Estimated by a model fitted to DFT

ML-predicted r2SCAN+rVV10 run on R-3 CaSnO3(01-12) on P63mc GaN(10-10) finished: work of separation = 1.29 J/m2
ML-predicted r2SCAN+rVV10 run on InSe (0001) (P6_3/mmc) grown on PbO (100) finished: work of separation = 0.27 J/m2
ML-predicted r2SCAN+rVV10 run on P42/mnm IrO2(110) on I4/mmm Sr4As2O(101) (remark: this method failed a lab check: work of separation) finished: work of separation = 1.94 J/m2
ML-predicted r2SCAN+rVV10 run on BaHBr (001) grown on ScAuSn (100) finished: work of separation = 0.8 J/m2
ML-predicted r2SCAN+rVV10 run on Mo2C (101) grown on WTe2 (001) finished: work of separation = 1.7 J/m2
ML-predicted r2SCAN+rVV10 run on NdB6 (111) grown on Pt2Si3 (0001) finished: work of separation = 2.01 J/m2
ML-predicted r2SCAN+rVV10 run on Pt2Te3 (0001) grown on TaS2 (0001) finished: work of separation = 0.4 J/m2
ML-predicted r2SCAN+rVV10 run on tetragonal YSi2 (103) grown on BaO2 (001) (remark: this method failed a lab check: work of separation) finished: work of separation = 1.51 J/m2
ML-predicted r2SCAN+rVV10 run on Xe (100) grown on SrTe (100) finished: work of separation = 0.13 J/m2
ML-predicted r2SCAN+rVV10 run on Tm (10-10) grown on WN (0001) finished: work of separation = 5.28 J/m2
ML-predicted r2SCAN+rVV10 run on P6/mmm LaGa2(10-11) on P-3m1 PtTe2(0001) finished: work of separation = 1.05 J/m2
ML-predicted r2SCAN+rVV10 run on Fm-3m HgF2(111) on I41/amd LuPO4(100) finished: work of separation = 1.25 J/m2
ML-predicted r2SCAN+rVV10 run on Ni (100) grown on CrB4 (001) finished: work of separation = 4.84 J/m2
ML-predicted r2SCAN+rVV10 run on LaCu2 (0001) grown on TiAl3 (101) finished: work of separation = 3.41 J/m2
ML-predicted r2SCAN+rVV10 run on SiC (100) (F-43m) grown on Cu2CdGeTe4 (001) finished: work of separation = 2.48 J/m2
ML-predicted r2SCAN+rVV10 run on LaPd3 (100) grown on Na3As (0001) (remark: this method failed a lab check: work of separation) finished: work of separation = 1.43 J/m2